Estimates, from a fitted model

# ML-estimated electrical resistivity [μΩ cm]; ML-estimated highest zone-center phonon frequency [cm⁻¹]; ML-estimated enthalpy of formation from the elements [eV/atom]; ML-estimated Debye θ [K]; ML-estimated melting point [K]
P2AlPd3: 70 415 -0.63 251 1198
HoCo2Si2N: 53 585 -0.84 454 1794
LaHfGe: 182 194 -0.73 244 2038
Sr3Ge13Rh4: 127 254 -0.49 283 1174
FeCoNiGe: 35.9 260 -0.21 348 1288
ZrTiSe0.8S0.2: 107 338 -1.11 356 2028
CsSeNi: 133 293 -0.74 149 1033
Ti3Ge (P42/n, #86): 118 337 -0.49 398 1843